Surrogate-model predictions

Within surrogate r2SCAN+rVV10, NiCl2(0001)/t-HfO2(001) is found to have a work of interfacial separation of 0.26 J/m^2.
R-3 Mo3Te4(10-11) on I-42d SiO2(001) was studied in surrogate r2SCAN+rVV10 (remark: this method failed a lab check: work of separation), where its work of interfacial separation equals 0.83 J/m^2.